Learned estimates of DFT results for known or invented materials.

Task: estimate the ML-r2SCAN+rVV10 result for the monoclinic ZrS₃(001)/tetragonal PbTiO₃(100) interface (remark: this method failed a lab check).
Answer: work of interfacial separation 0.44 J/m^2

Q: What does ML-r2SCAN+rVV10 give for the cubic LuMg(111)/β-Co(111) interface (remark: this method failed a lab check)?
A: The work of interfacial separation is 3.28 J/m^2.

Task: estimate the ML-r2SCAN+rVV10 result for the orthorhombic YGe(111)/tetragonal BaTe₂(100) interface (remark: this method failed a lab check).
Answer: work of interfacial separation 1.15 J/m^2

Task: estimate the ML-r2SCAN+rVV10 result for Pnma Pd3B(001) on Im-3m W(110), fit 3 (remark: this method failed a lab check).
Answer: work of interfacial separation 4.46 J/m^2

Q: What does ML-r2SCAN+rVV10 give for the cubic BaNbO₃(110)/body-centered cubic Ta(111) interface (remark: this method failed a lab check)?
A: The work of interfacial separation is 2.33 J/m^2.

Q: What does ML-r2SCAN+rVV10 give for the cubic NaBr(100)/orthorhombic TiGe₂(111) interface (remark: this method failed a lab check)?
A: The work of interfacial separation is 0.31 J/m^2.

Task: estimate the ML-r2SCAN+rVV10 result for the hexagonal PdTe(10-10)/cubic HfN(100) interface, lattice match 2 (remark: this method failed a lab check).
Answer: work of interfacial separation 1.81 J/m^2

Task: estimate the ML-r2SCAN+rVV10 result for the orthorhombic La₃TaO₇(110)/orthorhombic Bi₂S₃(100) interface (remark: this method failed a lab check).
Answer: work of interfacial separation 0.72 J/m^2

Q: What does ML-r2SCAN+rVV10 give for the body-centered cubic W(110)/rhombohedral Sr₃P₂O₈(01-12) interface (remark: this method failed a lab check)?
A: The work of interfacial separation is 0.96 J/m^2.

Task: estimate the ML-r2SCAN+rVV10 result for the rhombohedral ScCl₃(0001)/rhombohedral CuAlO₂(01-12) interface (remark: this method failed a lab check).
Answer: work of interfacial separation 0.30 J/m^2

Task: estimate the ML-r2SCAN+rVV10 result for the cubic Li₂S(110)/tetragonal CaMoO₄(112) interface (remark: this method failed a lab check).
Answer: work of interfacial separation 0.82 J/m^2

Task: estimate the ML-r2SCAN+rVV10 result for the tetragonal NbRu(101)/orthorhombic PtGe₂(110) interface, lattice match 2 (remark: this method failed a lab check).
Answer: work of interfacial separation 2.95 J/m^2

Task: estimate the ML-r2SCAN+rVV10 result for Fm-3m PbSe(110) on P-62m CaAgAs(10-10) (remark: this method failed a lab check).
Answer: work of interfacial separation 1.18 J/m^2

Task: estimate the ML-r2SCAN+rVV10 result for R-3m KNdTe2(10-14) on Cc Cu2SiSe3(010) (remark: this method failed a lab check).
Answer: work of interfacial separation 0.45 J/m^2

Q: What does ML-r2SCAN+rVV10 give for Immm LiC(011) on I4/mmm Ba2PbO4(001) (remark: this method failed a lab check)?
A: The work of interfacial separation is 0.85 J/m^2.

Task: estimate the ML-r2SCAN+rVV10 result for the orthorhombic Ge₂ON₂(100)/antifluorite Ir₂P(111) interface (remark: this method failed a lab check).
Answer: work of interfacial separation 2.44 J/m^2

Task: estimate the ML-r2SCAN+rVV10 result for the monoclinic Pt₅Se₄(001)/matlockite-type NdOCl(001) interface (remark: this method failed a lab check).
Answer: work of interfacial separation 0.37 J/m^2

Task: estimate the ML-r2SCAN+rVV10 result for the pyrite-type PdAs₂(100)/tetragonal Mn₂Au(001) interface (remark: this method failed a lab check).
Answer: work of interfacial separation 2.49 J/m^2

Task: estimate the ML-r2SCAN+rVV10 result for the cubic MgPd(110)/orthorhombic BiInO₃(110) interface (remark: this method failed a lab check).
Answer: work of interfacial separation 1.65 J/m^2

Q: What does ML-r2SCAN+rVV10 give for Ibam Ba2ZnAs2(010) on Fm-3m MgS(100) (remark: this method failed a lab check)?
A: The work of interfacial separation is 0.50 J/m^2.

Q: What does ML-r2SCAN+rVV10 give for I4/mcm TiSb2(101) on R3m GeTe(11-20) (remark: this method failed a lab check)?
A: The work of interfacial separation is 0.91 J/m^2.

Q: What does ML-r2SCAN+rVV10 give for R-3m Sr3P2O8(0001) on P63/mmc Ru(0001) (remark: this method failed a lab check)?
A: The work of interfacial separation is 0.84 J/m^2.

Q: What does ML-r2SCAN+rVV10 give for Pnma CoB(001) on I4/mcm Co2B(110) (remark: this method failed a lab check)?
A: The work of interfacial separation is 5.27 J/m^2.

Q: What does ML-r2SCAN+rVV10 give for the cubic GaP(110)/A15 Nb₃Au(100) interface (remark: this method failed a lab check)?
A: The work of interfacial separation is 2.77 J/m^2.

Task: estimate the ML-r2SCAN+rVV10 result for Fm-3m Ag(100) on Fm-3m La(100) (remark: this method failed a lab check).
Answer: work of interfacial separation 1.97 J/m^2

Task: estimate the ML-r2SCAN+rVV10 result for the hexagonal Sc₂O₂S(0001)/trigonal SrSb₂O₆(10-11) interface (remark: this method failed a lab check).
Answer: work of interfacial separation 1.19 J/m^2

Task: estimate the ML-r2SCAN+rVV10 result for Fm-3m Al(100) on P4/mmm TlAlF4(001) (remark: this method failed a lab check).
Answer: work of interfacial separation 0.24 J/m^2

Task: estimate the ML-r2SCAN+rVV10 result for Cmmm Nb5B6(010) on I4/mmm La2O2Te(103) (remark: this method failed a lab check).
Answer: work of interfacial separation 1.79 J/m^2

Q: What does ML-r2SCAN+rVV10 give for the H-phase Ti₂AlN(0001)/palmierite-type Ba₃V₂O₈(0001) interface (remark: this method failed a lab check)?
A: The work of interfacial separation is 1.13 J/m^2.

Q: What does ML-r2SCAN+rVV10 give for Cmcm NiB(010) on R3m InSe(0001) (remark: this method failed a lab check)?
A: The work of interfacial separation is 0.47 J/m^2.

Q: What does ML-r2SCAN+rVV10 give for the B1 ThSe(100)/cubic ZnGa₂O₄(100) interface (remark: this method failed a lab check)?
A: The work of interfacial separation is 2.80 J/m^2.

Q: What does ML-r2SCAN+rVV10 give for the orthorhombic WTe₂(001)/tetragonal BaTe₃(100) interface (remark: this method failed a lab check)?
A: The work of interfacial separation is 0.20 J/m^2.